Calculated results with some random noise added

Compound	Space group	Case	Functional	Remark	Result
wurtzite AlN	-	Li_Al-Li_Al complex	approximate HSE06	Li_Al–Li_Al(-4) may not be converged; Li_Al–Li_Al can rearrange into a lower defect	transition level above valence band (-3/-4) 3.77 eV
quartz (SiO2)	P3221	carbon replacing an oxygen atom next to phosphorus replacing a silicon atom	approximate HSE06	-	position of the +1/0 level above the VBM 3.6 eV
3C-SiC	-	O_C-V_C complex	approximate HSE06	-	+4/+3 charge-state transition energy above the VBM 0.21 eV
monoclinic HfO2	-	Mg on Hf's site next to a vacancy of O	approximate HSE06	at or just beyond a band edge in HSE06	-2/-3 level relative to the VBM 5.85 eV
hexagonal La2O3	-	interstitial H	approximate HSE06	-	ε(+1/-1) referenced to the valence band edge 3.31 eV
silicon	-	Sn replacing a Si atom paired with a Te atom occupying a Si site	approximate HSE06	-	ε(+2/+1) − E_V 1.35 eV
HfZrO4	Pc	Si_Hf-Si_Hf complex, an ordered alloy	approximate HSE06	-	ε(+1/0) referenced to the valence band edge 1.77 eV
α-Al2O3	R-3c	nearest-neighbour pair of substitutional Ga on the Al site and Mg occupying one Al site	approximate HSE06	-	ε(+2/+1) − E_V 0.91 eV
ZB GaAs	-	Zn on Ga's site next to a vacancy of Ga	approximate HSE06	Zn_Ga–v_Ga can rearrange into a lower defect	transition level above valence band (-2/-3) 0.43 eV
diamond-cubic Ge	Fd-3m	empty Ge lattice site next to the N_Ge substitutional defect	approximate HSE06	-	ε(-1/-2) − E_V 0.73 eV
m-ZrO2	-	nearest-neighbour configuration of a vacancy on the Zr sublattice and the Si_Zr substitutional defect	approximate HSE06	the host may rearrange around Si_Zr–v_Zr(0); Si_Zr–v_Zr(-4) may not be converged	0/-4 level relative to the VBM 2.05 eV
hafnon, HfSiO4	-	nearest-neighbor pair of Ti substituting for Hf and a N atom occupying an O site	approximate HSE06	-	transition level for +3/+2 relative to the VBM 1.31 eV
wurtzite ZnO	-	nearest-neighbor pair of the Zn vacancy and a Cu_Zn substitution	approximate HSE06	-	(-1/-2) level measured from the valence band maximum 1.17 eV
Si2N2O	Cmc21	Al_Si-H_i pair	approximate HSE06	-	(+1/0) level measured from the valence band maximum 0.27 eV
c-BN	-	substitutional C on the B sublattice paired with a H atom at an interstitial site	approximate HSE06	-	ε(0/-2) referenced to the valence band edge 5.42 eV